HfCa2Te4 (No. 55) was studied in ML-HSEsol (remark: without LO-TO splitting), where its highest-frequency Γ mode without LO–TO splitting equals 212 1/cm. Ga2InN3 (Imm2) was studied in ML-r²SCAN (remark: without LO-TO splitting), where its highest-frequency Γ mode without LO–TO splitting equals 658 1/cm. Ga6Ca3Si3Te23P (No. 157) was studied in ML-r2SCAN+rVV10 (remark: without LO-TO splitting), where its highest-frequency Γ mode without LO–TO splitting equals 423 1/cm. C2H10Ta2N2Mg4 (No. 15) was studied in ML-r2SCAN+rVV10 (remark: without LO-TO splitting), where its highest-frequency Γ mode without LO–TO splitting equals 3128 1/cm. Ti4Zn3SrO12 (No. 146) was studied in ML-r2SCANh (remark: without LO-TO splitting), where its highest-frequency Γ mode without LO–TO splitting equals 785 1/cm. La4C (No. 221) was studied in ML-r²SCAN (remark: without LO-TO splitting), where its highest-frequency Γ mode without LO–TO splitting equals 214 1/cm. Within ML-r2SCAN+rVV10, SnHgAg2TeSe3 (No. 8) (remark: without LO-TO splitting) is found to have a highest-frequency Γ mode without LO–TO splitting of 226 1/cm. Within ML-r²SCAN, GaInSr2O5 (No. 62) (remark: without LO-TO splitting) is found to have a highest-frequency Γ mode without LO–TO splitting of 726 1/cm.